Calculated results with some random noise added

According to approximate HSE06, the Cl_S–V_S pair in tungstenite (WS2) (space group P63/mmc) has a complex binding energy (neutral defects, positive if bound) of 0.66 eV.

According to approximate r²SCAN, As migration by the vacancy mechanism in ZrN (space group Fm-3m) (rock-salt, on N's site, paired with a vacancy of N) has a migration barrier in all three dimensions of 3.64 eV.